Machine-learning estimates, not calculations

[ML-HSE06] beta-Ga2O3 (C2/m), Br on O's site next to Zr on Ga's site: E_bind (Br_O• + Zr_Ga• -> (Br_O-Zr_Ga)••, positive means attraction) = -0.77 eV
[ML-estimated HSE06] diamond (carbon), Cuᵢ-Bi_C complex: E_bind (neutral defects, positive means attraction) = 2.06 eV